Estimated by a model fitted to DFT

surrogate r2SCAN+rVV10 predicts that Pnma ZrPtGe(001) on P-6m2 WC(11-20) has a work of separation of 3.6 J/m².

surrogate r2SCAN+rVV10 gives La(111) on LiCl(110) (rock salt structure) (remark: this method failed a lab check: a work of adhesion's change between two substrates) a work of separation of 0.6 J/m².

surrogate r2SCAN+rVV10 predicts that FePt (100) [P4/mmm] on top of Al (110) [Fm-3m] has a work of separation of 4.5 J/m².

surrogate r2SCAN+rVV10 predicts that Cs (110) [Im-3m] on top of HfSiS (001) [P4/nmm] has a work of separation of 0.6 J/m².

surrogate r2SCAN+rVV10 gives NiGe (101) [Pnma] on top of NiAl (111) [Pm-3m] a work of separation of 3.4 J/m².

surrogate r2SCAN+rVV10 predicts that AuZn (100) [Pm-3m] on top of FePt (001) [P4/mmm] has a work of separation of 4.1 J/m².

surrogate r2SCAN+rVV10 gives Ti2C (100) [Fd-3m] on top of Li3TaO4 (001) [C2/c] (remark: this method failed a lab check: work of separation) a work of separation of 2.9 J/m².

surrogate r2SCAN+rVV10 gives YSi2 (11-20) [P6/mmm] on top of LaS (100) [Fm-3m] a work of separation of 1.2 J/m².

surrogate r2SCAN+rVV10 gives Ta5Si3 (101) [I4/mcm] on top of Re (0001) [P63/mmc] a work of separation of 5 J/m².

surrogate r2SCAN+rVV10 predicts that GaF3 (10-14) [R-3c] on top of AlF3 (01-12) [R-3c] has a work of separation of 1.3 J/m².

surrogate r2SCAN+rVV10 gives SnSe2 (0001) [P-3m1] on top of BaO2H2 (001) [P21/c] a work of separation of 0.4 J/m².

surrogate r2SCAN+rVV10 predicts that the rock salt-structured TiC (001)/Ce (111) interface (remark: this method has passed no lab check, and failed one on pairs that react) has a work of separation of 2.6 J/m².

surrogate r2SCAN+rVV10 predicts that TbZn (110) [Pm-3m] on top of TiW (110) [Fd-3m] [bcc (110)] has a work of separation of 3.2 J/m².

surrogate r2SCAN+rVV10 predicts that Im-3m W(100) on F-43m SiC(110) (remark: this method failed a lab check: work of separation) has a work of separation of 4.5 J/m².

surrogate r2SCAN+rVV10 gives TbPO4 (110) [I41/amd] on top of PtS (110) [P42/mmc] a work of separation of 0.6 J/m².

surrogate r2SCAN+rVV10 predicts that RuO2 (110) [P42/mnm] on top of NdCd (110) [Pm-3m] has a work of separation of 4 J/m².

surrogate r2SCAN+rVV10 gives Ca4Sb2O (001) [I4/mmm] on top of GaSe (0001) [P-6m2] a work of separation of 0.3 J/m².

surrogate r2SCAN+rVV10 gives Ni2In3 (0001) [P-3m1] on top of Co2MnSi (111) [Fm-3m] a work of separation of 3.2 J/m².

surrogate r2SCAN+rVV10 predicts that TaGe2 (10-11) [P6222] on top of Cu3TaS4 (100) [P-43m] (remark: this method failed a lab check: work of separation) has a work of separation of 0.8 J/m².

surrogate r2SCAN+rVV10 gives LaZn (111) [Pm-3m] on top of Ru (0001) [P63/mmc] a work of separation of 3.3 J/m².

surrogate r2SCAN+rVV10 predicts that La (111) [Fm-3m] on top of Sc2C (0001) [P-3m1] has a work of separation of 1.9 J/m².

surrogate r2SCAN+rVV10 predicts that HfZrO4 (001) [P21] [ferroelectric hafnia (100)] on top of OsAl2 (001) [I4/mmm] has a work of separation of 2.2 J/m².

surrogate r2SCAN+rVV10 predicts that the rock salt-structured TaC (001)/Ce (001) interface (remark: this method has passed no lab check, and failed one on pairs that react) has a work of separation of 2.4 J/m².

surrogate r2SCAN+rVV10 predicts that VB2 (10-11) [P6/mmm] on top of Fe3Al (100) [Fm-3m] has a work of separation of 4.5 J/m².

surrogate r2SCAN+rVV10 predicts that HoS (100) [Fm-3m] on top of HfN (100) [Fm-3m] has a work of separation of 1.4 J/m².

surrogate r2SCAN+rVV10 gives TiAl3 (112) [I4/mmm] on top of BaZrO3 (100) [Pm-3m] (remark: this method failed a lab check: work of separation) a work of separation of 1.1 J/m².

surrogate r2SCAN+rVV10 predicts that VB2 (10-11) [P6/mmm] on top of Ru (0001) [P63/mmc] has a work of separation of 4.4 J/m².

surrogate r2SCAN+rVV10 gives Cr5B3 (112) [I4/mcm] on top of Y3TaO7 (110) [C2221] (remark: this method failed a lab check: work of separation) a work of separation of 2.9 J/m².

surrogate r2SCAN+rVV10 predicts that AuSn (0001) [P63/mmc] on top of GaSb (111)A [F-43m] (remark: this method failed a lab check: work of separation) has a work of separation of 1.4 J/m².

surrogate r2SCAN+rVV10 gives Cu6Sn5 (100) [C2/c] on top of Ni2B (101) [I4/mcm] a work of separation of 2.9 J/m².

surrogate r2SCAN+rVV10 gives MgAu (111) [Pm-3m] on top of NaYS2 (0001) [R-3m] (remark: this method failed a lab check: work of separation) a work of separation of 0.6 J/m².

surrogate r2SCAN+rVV10 gives Pt3Si (11-1) [C2/m] on top of SiC2N4 (100) [Pn-3m] (remark: this method failed a lab check: work of separation) a work of separation of 0.8 J/m².